Estimates for ideal, clean interfaces

compound & method & remark & work of separation [J m⁻²] \\
\hline
silver(111)/lanthanum phosphate (010) & estimated r²SCAN+rVV10 & this method failed a lab check: a work of adhesion's change between two substrates & 0.5 \\
ruthenium(0001) on a dicalcium silicide (001) substrate & estimated r²SCAN+rVV10 & this method failed a lab check: work of separation & 2.5 \\
P63/mmc WB2(0001) on P63/mmc Na3Sb(0001) & estimated r²SCAN+rVV10 & this method failed a lab check: work of separation & 1.4 \\
bcc tungsten(111) on a KLaO2(0001) substrate & estimated r²SCAN+rVV10 & this method failed a lab check: work of separation & 0.4 \\